ML-r2SCAN predicts that hexagonal Sn<sub>3</sub>Cu<sub>2</sub>Ca (P6/mmm, No. 191) has an absorption of a small sphere in water (700 to 1350 nm) of 3.63 μm²/μm³.

ML-r2SCAN gives cubic AlPtCoNb (F-43m, No. 216) an absorption of a small sphere in water (700 to 1350 nm) of 3.17 μm²/μm³.